Formula & Symmetry & Functional & Shear modulus [GPa] \\
\hline
Ca₂GaBiAs & P2₁/m, no. 11 & ML-r2SCAN+rVV10 & 18.3 \\
strontium zinc oxysulfide (SrZnOS) & P3m1, no. 156 & ML-r2SCAN & 30.0 \\
Mg₈Hg₄Te₃Se₉ & Pnma, no. 62 & ML-r2SCAN+rVV10 & 14.1 \\
Ca₁₃GeP₁₂ & Pmn2₁, no. 31 & ML-r2SCAN & 35.6 \\
Na₉Ga₄As₃S₁₅ & P2₁3, no. 198 & ML-r2SCAN & 14.2 \\
Gd₃Ir₂Te & Pmn2₁, no. 31 & ML-r2SCAN & 30.8 \\
Ca₂ZnP₂ & Cmc2₁, no. 36 & ML-r2SCAN+rVV10 & 38.7 \\
Ti₃Au₅ & C2/m, no. 12 & ML-r2SCAN & 54 \\
CsSiAsTe & C2/m, no. 12 & ML-r2SCAN & 6.1 \\
CrCo₂ & P-3m1, no. 164 & ML-r2SCAN & 97 \\
Ba4Ho3ThCuAu3Se12 & P-1 & ML-r2SCAN+rVV10 & 25.1 \\
Hf₃Ru₃SiAs₂ & P-62m, no. 189 & ML-r2SCAN & 99 \\